Estimated by a model fitted to DFT

{"compound": "Ba2Nb5O9(001) (P4/mmm)/Sr2In2O5(100) (Ima2) interface", "method": "surrogate r2SCAN+rVV10", "remark": "this method failed a lab check: work of separation", "work of interfacial separation [J m⁻²]": 2.27}
{"compound": "Mo2B(101) (CuAl2 structure)–Ag(001) interface", "method": "surrogate r2SCAN+rVV10", "remark": "this method has passed no lab check, and failed one on pairs that react", "work of separation (WoS) [J m⁻²]": 2.81}
{"compound": "LaRh2(110) (Fd-3m)/Cu3Au(110) (Pm-3m) interface", "method": "surrogate r2SCAN+rVV10", "work of interfacial separation [J m⁻²]": 3.66}
{"compound": "WSe2(0001) (P63/mmc)/MgMoN2(0001) (P63/mmc) interface", "method": "surrogate r2SCAN+rVV10", "work of interfacial separation [J m⁻²]": 0.99}
{"compound": "TiAl(101) on Sr-ended SrHfO3(101) (orthorhombic perovskite structure)", "method": "surrogate r2SCAN+rVV10", "remark": "this method failed a lab check: a work of adhesion's change between two substrates", "work of separation (WoS) [J m⁻²]": 1.1}
{"compound": "ZrMo2(111) (Fd-3m)/LiF(100) (Fm-3m) interface", "method": "surrogate r2SCAN+rVV10", "remark": "this method failed a lab check: work of separation", "work of interfacial separation [J m⁻²]": 0.65}
{"compound": "Sb(0001) (R-3m)/InAs(110) (F-43m) interface", "method": "surrogate r2SCAN+rVV10", "remark": "this method failed a lab check: work of separation", "work of interfacial separation [J m⁻²]": 0.28}
{"compound": "RbAlF4(100) (P4/mbm)/AlN(10-10) (P63mc) interface", "method": "surrogate r2SCAN+rVV10", "work of interfacial separation [J m⁻²]": 1.24}
{"compound": "Fm-3m K2PtCl6(100) on P-421m BaS3(001)", "method": "surrogate r2SCAN+rVV10", "work of interfacial separation [J m⁻²]": 0.28}
{"compound": "Fd-3m LuRh2(100) on 4H SiC(10-10)", "method": "surrogate r2SCAN+rVV10", "remark": "this method failed a lab check: work of separation", "work of interfacial separation [J m⁻²]": 3.41}
{"compound": "Pm-3m VIr3(111) on P-3m1 La2O2Se(0001)", "method": "surrogate r2SCAN+rVV10", "remark": "this method failed a lab check: work of separation", "work of interfacial separation [J m⁻²]": 1.57}
{"compound": "Fm-3m Rh2P(111) on Pnma NiSi(001)", "method": "surrogate r2SCAN+rVV10", "work of interfacial separation [J m⁻²]": 2.97}
{"compound": "Ti3AlN(100) (Pm-3m)/Nb3Te(100) (Pm-3n) interface", "method": "surrogate r2SCAN+rVV10", "work of interfacial separation [J m⁻²]": 3.15}
{"compound": "SrPd2(111) (Fd-3m)/Er(0001) (P63/mmc) interface", "method": "surrogate r2SCAN+rVV10", "work of interfacial separation [J m⁻²]": 2.49}
{"compound": "AlO2H(100) (Pnma)/TlSbTe2(01-12) (R-3m) interface", "method": "surrogate r2SCAN+rVV10", "work of interfacial separation [J m⁻²]": 0.26}
{"compound": "NbSb2(20-1) (C2/m)/Cu(100) (Fm-3m) interface", "method": "surrogate r2SCAN+rVV10", "work of interfacial separation [J m⁻²]": 2.12}
{"compound": "I-43d Bi4Si3O12(100) on Fm-3m Rb2TeCl6(100)", "method": "surrogate r2SCAN+rVV10", "work of interfacial separation [J m⁻²]": 0.36}
{"compound": "LaS(100) (Fm-3m)/Y2C3(100) (I-43d) interface", "method": "surrogate r2SCAN+rVV10", "work of interfacial separation [J m⁻²]": 1.3}
{"compound": "K(110) on NiGe(111) (MnP structure)", "method": "surrogate r2SCAN+rVV10", "remark": "this method has passed no lab check, and failed one on pairs that react", "work of separation (WoS) [J m⁻²]": 1.2}
{"compound": "Nb3Al2C(110) (P4132)/Mo3Ga(110) (Pm-3n) interface", "method": "surrogate r2SCAN+rVV10", "work of interfacial separation [J m⁻²]": 5.13}
{"compound": "NiSi2(111) (Fm-3m)/Ni3S2(01-12) (R32) interface", "method": "surrogate r2SCAN+rVV10", "work of interfacial separation [J m⁻²]": 2.83}
{"compound": "Ti4O5(001) (I4/m)/Pd3B(110) (Pnma) interface", "method": "surrogate r2SCAN+rVV10", "work of interfacial separation [J m⁻²]": 2.38}
{"compound": "TiSe(10-10) (P63/mmc)/Hf5Te4(110) (I4/m) interface", "method": "surrogate r2SCAN+rVV10", "work of interfacial separation [J m⁻²]": 0.63}
{"compound": "Pm-3m SmRh(100) on I-42d AgAlSe2(101)", "method": "surrogate r2SCAN+rVV10", "remark": "this method failed a lab check: work of separation", "work of interfacial separation [J m⁻²]": 2.2}
{"compound": "Sn(101) (I41/amd)/TeO3(10-11) (R-3c) interface", "method": "surrogate r2SCAN+rVV10", "remark": "this method failed a lab check: work of separation", "work of interfacial separation [J m⁻²]": 2.86}
{"compound": "YPd3(100) (Pm-3m)/Cu2CdSiTe4(001) (I-42m) interface", "method": "surrogate r2SCAN+rVV10", "remark": "this method failed a lab check: work of separation", "work of interfacial separation [J m⁻²]": 1.68}
{"compound": "NiS(02-21) (R3m)/AgInO2(01-12) (R-3m) interface", "method": "surrogate r2SCAN+rVV10", "remark": "this method failed a lab check: work of separation", "work of interfacial separation [J m⁻²]": 0.95}
{"compound": "AlNbO4(001) (C2/m)/Sm2O2Te(101) (I4/mmm) interface", "method": "surrogate r2SCAN+rVV10", "work of interfacial separation [J m⁻²]": 0.85}
{"compound": "WSi2(101) (I4/mmm)/MoB2(10-14) (R-3m) interface", "method": "surrogate r2SCAN+rVV10", "work of interfacial separation [J m⁻²]": 3.27}
{"compound": "PbS(100) (Fm-3m)/NaRhO2(10-14) (R-3m) interface", "method": "surrogate r2SCAN+rVV10", "work of interfacial separation [J m⁻²]": 1.01}
{"compound": "HfW2(111) (Fd-3m)/W(110) (Im-3m) interface", "method": "surrogate r2SCAN+rVV10", "work of interfacial separation [J m⁻²]": 6.5}
{"compound": "V2C(111) (Pbcn)/ThIr5(11-21) (P6/mmm) interface", "method": "surrogate r2SCAN+rVV10", "work of interfacial separation [J m⁻²]": 4.95}